A machine-learned model estimated all of the following values to approximate the stated functional; they are not calculations or measurements. Some random noise has been added.

For the Mo interstitial in the interfacial region of BaGe (relaxed from COD 2311050)/Si(001) (remark: an idealized interface), the interface segregation energy (referenced to the dopant inside the semiconductor, negative if the best interface site attracts it) expected from ML-estimated r2SCAN is -0.5 eV.
For the Hf interstitial at an interface site in the Ir2Si/Si(110) stack (remark: an idealized interface), we find the ML-estimated r2SCAN minimum segregation energy (interface minus semiconductor interior, at the most favourable site) to be about -3.46 eV.
The table lists the ML-estimated r2SCAN+rVV10 work of separation after relaxation for the Pt(001)-on-WO3(010) (monoclinic tungsten trioxide structure) interface carrying 3.6 atoms of F per square nanometre (remark: this method failed a lab check: a work of adhesion's change between two substrates) as 1.1 J/m2.
At the ML-estimated HSE06 level, the pairing energy (isolated neutral defects minus neutral pair, positive if bound) for SiC (F-43m) with Re substituting for Si sitting right next to a single F atom replacing C is 2.2 eV.
In the ML-estimated HSE06 description of interstitial O with an extra Mo atom between lattice sites as its nearest neighbour in Ga2O3, the binding energy (neutral pair relative to its separate neutral parts, positive if bound) is about 4.0 eV.
For reference, the ML-estimated HSE06 total vacancy-dopant binding energy for a cluster of two Mg and two Be substituted next to a vacancy in germanium (remark: all defects neutral) is 2.95 eV.
In this work, the pair binding strength (energy by which the neutral pair lies below its separate neutral constituents) for the C_i defect next to the Nb_i defect in zinc-blende GaAs at the ML-estimated HSE06 level is about 2.7 eV.
The predicted defect-defect binding energy for a pair of adjacent defects in rutile SnO2 comprising an extra Mo atom between lattice sites and Se occupying one O site (remark: all defects neutral), using ML-estimated HSE06, is 0.53 eV.
The ML-estimated r2SCAN+rVV10 functional places the relaxed work of separation (cost per unit area of detaching the film, with the impurity on the more favourable face) for Rh(111) on LiGaO2(010) (β-NaFeO2 structure) with an amount of S equivalent to 1/2 ML trapped beneath the film (remark: this method failed a lab check: a work of adhesion's change between two substrates) at 0.5 J/m².
This section concerns one S atom in an interstitial position sitting between the Pt3In (relaxed from COD 9009698) film and the Si(110) surface (remark: an idealized interface), whose interface segregation energy in ML-estimated r2SCAN is about -1.5 eV.
ML-estimated HSE06 predicts the trap binding energy (last interstitial only, all species neutral, positive if trapped) for germanium containing interstitial Zn attached to the vacancy-dopant cluster Sn2V to be 3.6 eV.
Within the ML-estimated HSE06 approximation, the overall binding energy for a monovacancy with one N and one Te substituted in its first shell in germanium (remark: all defects neutral) takes the value 3.89 eV.
The ML-estimated r2SCAN segregation energy (final minus initial energy as the dopant leaves the semiconductor interior for the best interface site) for Mg substituting for Si at the interface of SiGe(001) with an overlayer of Os (remark: an idealized interface) is -2.3 eV.
[ML-estimated HSE06] The pair stabilization energy (energy saved by combining two neutral defects into a neutral complex) for a pair of adjacent defects in ZnSe (F-43m) comprising the W_i defect and Ti at an interstitial site is 2.52 eV.
Our ML-estimated r2SCAN estimate of the relaxed work of separation for the Bi(0001)/Ti-ended TiB2(0001) (aluminium diboride structure) stack with a sheet density of 1.3e15 Si atoms per cm² between the layers (remark: not checked against measurements) is about 0.1 J/m2.
According to ML-estimated r2SCAN, the work of separation (relaxed separated slabs minus the joined interface, per unit area, with the impurity on its preferred side) for Os(0001)/C-ended tungsten carbide-type WC(0001) with 5.7 F atoms per square nanometre between film and substrate (remark: not checked against measurements) equals 0.6 J/m².
Here the association energy (energy released on pairing, with all species neutral) for interstitial N next to Cr at a site normally held by Zn in InGaZnO4 (P2/m) is given by ML-estimated HSE06 as about 3.4 eV.
Applied to the Pd(001)/Pd-ended PdCoO2(0001) (delafossite structure) junction incorporating 9.7 atoms/nm² of N (remark: not checked against measurements), ML-estimated r2SCAN gives the relaxed separation work as 2.4 J/m2.
